Ir4Sn2TlPa2O20 (P-1), (010) surface, from the bulk band edges by ML-HSE06 → ionization energy 6.94 eV
Ca3Al2P4 (Pnma), (011) surface, from the bulk band edges by ML-r2SCAN+rVV10 → ionization energy 3.84 eV
MgSr3P2O9 (P-3m1), (01-12) surface, from the bulk band edges by ML-r2SCAN → ionization energy 5.55 eV
SnRhS (P2_1/c), (100) surface, from the bulk band edges by ML-r2SCAN → ionization energy 5.01 eV
TlSbO3 (P-31c), (3-1-21) surface, from the bulk band edges by ML-HSE06 → ionization energy 6.35 eV
Al4Bi2BaO12 (I4/m), (310) surface, from the bulk band edges by ML-r2SCAN → ionization energy 7.05 eV
Sr3Fe2O6 (Cc), (021) surface, from the bulk band edges by ML-r2SCAN+U → ionization energy 4.34 eV
BeTeO4 (I-4), (110) surface, from the bulk band edges by ML-r2SCAN → ionization energy 10.05 eV
orthorhombic InGdO3, (101) surface, from the bulk band edges by ML-r2SCAN → ionization energy 5.78 eV
PdRb2Br4 (P4/mmm), (110) surface, from the bulk band edges by ML-r2SCAN+rVV10 → ionization energy 4.77 eV
AlNiCOCl4 (P-1), (01-2) surface, from the bulk band edges by ML-HSE06 → ionization energy 8.36 eV
Ga2Sr2O5 (Ima2), (110) surface, from the bulk band edges by ML-r2SCAN+U → ionization energy 4.18 eV